# ML estimates for known or invented materials (not first-principles results)

Y8ZnCo5Cu [I4/mcm] was studied in ML-HSE06, where its predicted VBM–CBM gap equals 0.0 eV. Within ML-r2SCAN+rVV10, the Ba₄GeP₄(001) surface [P4₂/nmc] is found to have a specific surface energy of 0.5 J m⁻². Within ML-r2SCAN+rVV10 with HSE06 band edges, the interface between Nb (110) and TeO₂ (101) is found to have a Schottky barrier to the conduction band of 1.7 eV. the HfSr₂O₄(111) surface [Pbam] (from the bulk band edges) was studied in ML-r²SCAN, where its E_vac − E_VBM equals 4.5 eV. the interface of Al₀.₅Ga₀.₅As with In₀.₀₆₂₅Al₀.₉₃₇₅As₀.₆₈₇₅P₀.₃₁₂₅ grown on GaAs(001) was studied in ML-HSE06 + spin-orbit coupling (remark: this method failed a lab check), where its valence band offset of the first layer with respect to the second layer equals 0.4 eV. 1L WSi₂N₄ supported on Ru (10-10) was studied in ML-r2SCAN+rVV10 with HSE06 band edges (remark: this method failed a lab check), where its Schottky barrier to the conduction band equals 0.6 eV. Tc2Al3 [P-3m1] was studied in ML-r²SCAN, where its shear modulus μ equals 68 GPa. GaKFr₂Br₆ [Fm-3m] was studied in ML-r2SCAN+rVV10, where its mh* equals 2.4 m₀. amorphous 52ZnO·26SiO₂·22WO₃ was studied in ML-r2SCAN with HSE06's shift (remark: a learned potential made the glass; this method failed a lab check), where its predicted Tauc gap equals 4.3 eV. Within ML-r²SCAN, a crystalline TcW/ZrO₂ gate stack, with 2 O/nm² at the interface (remark: a learned potential made the glass; this method failed a lab check) is found to have an effective workfunction Φ_eff of 4.2 eV. Within ML-r2SCAN with HSE06 band edges, an O vacancy in TiGe₂O₆ [P3₂21] (defect formation energy minimized over growth conditions) (remark: further charges may be stable) is found to have a formation energy for EF in the middle of the band gap of 0.7 eV. amorphous 26.6Al₂O₃·50.6SiO₂·11.4SrO·11.4TiO₂ was studied in an ML model of a learned potential, where its mass density equals 2.7 g/cm^3. Within ML-HSE06 + spin-orbit coupling, the interface of Cd₀.₂₅Mg₀.₇₅S₀.₉₃₇₅Se₀.₀₆₂₅ with ZnS₀.₄₃₇₅Se₀.₅₆₂₅ grown on GaAs(001) (remark: this method failed a lab check) is found to have a conduction band offset of the second layer with respect to the first layer of 0.0 eV. Within ML-r²SCAN, a neutral Ca vacancy in AlCa₃P₃ [Pnma] (calcium-rich environment) is found to have a formation energy E_f of 4.6 eV. the Pt₆ZrCa(112) surface [P4/mmm] was studied in ML-r²SCAN, where its specific surface energy equals 1.7 J m⁻². Bi₂O [P-3m1] was studied in ML-r²SCAN, where its shear modulus μ equals 16 GPa. An I-on-O antisite in Ho₃O₄I [Cmcm] was studied in ML-DD-RSH-CAM (remark: further charges may be stable; 4f levels left out), where its acceptor ionization energy (0/-) equals 5.3 eV. 1L PdSe₂ supported on Ni (111) was studied in ML-r2SCAN+rVV10, where its rigid work of separation equals 2.6 J m⁻². MoC (11-20)/orthorhombic BiVO₄ (010) was studied in ML-r2SCAN+rVV10 with HSE06 band edges (remark: this method failed a lab check), where its Schottky barrier to the conduction band equals 0.5 eV. Within ML-r2SCAN+rVV10 with HSE06 band edges, the BaF₂ (111)/tetragonal HfO₂ (001) heterojunction is found to have a valence band offset of the film with respect to the substrate of -1.8 eV. the CdHg₂Te₂S(021) surface [Cmc2₁] was studied in ML-rev-vdW-DF2, where its work function φ equals 5.1 eV. Pd and Au on each other's sites in Pd9AuZn2 [P4/mmm] (charge: 0) was studied in ML-r²SCAN, where its formation energy of a close antisite pair equals 0.0 eV. Within ML-r²SCAN, amorphous Ga77La23 oxynitride with 20% N (remark: a learned potential made the glass) is found to have a predicted bandgap energy with band tails included of 2.8 eV. CoSi₂ (110)/GeS₂ (001) was studied in ML-r2SCAN+rVV10 with HSE06 band edges (remark: this method failed a lab check), where its Schottky barrier to the conduction band equals 1.5 eV. Hf₂MnNa₂Se₆ [C2/m] was studied in ML-r2SCAN+rVV10, where its shear modulus μ equals 25 GPa. Within ML-r2SCAN+rVV10, the interface between Sn (100) and Mo₂C (101) (remark: this method failed a lab check) is found to have a separation work of 2.5 J m⁻². Within ML-r²SCAN, the AsMnO₂(01-15) surface [R-3m] is found to have a specific surface energy of 0.3 J m⁻². the interface of Hg₀.₃₁₂₅Zn₀.₆₈₇₅S₀.₁₈₇₅Se₀.₈₁₂₅ with GaAs₀.₃₁₂₅P₀.₆₈₇₅ grown on InP(001) was studied in ML-HSE06 + spin-orbit coupling (remark: this method failed a lab check), where its valence band offset of the first layer with respect to the second layer equals -0.6 eV. the TiAlN₂ (001) [rock salt (100)]/CuAu₃ (110) interface was studied in ML-r2SCAN+rVV10 (remark: this method failed a lab check), where its ideal work of separation (W_sep) equals 2.5 J m⁻². the Ge₂CdAl(110) surface [F-43m] was studied in ML-r²SCAN, where its specific surface energy equals 0.6 J m⁻². a NiCu/ZrO₂ gate stack was studied in ML-r²SCAN (remark: a learned potential made the glass), where its unrelaxed work of adhesion equals 1.5 J m⁻². Within ML-r²SCAN, Ti₆Sr₂N₂O₁₁ [C2/m] is found to have a predicted VBM–CBM gap of 2.1 eV.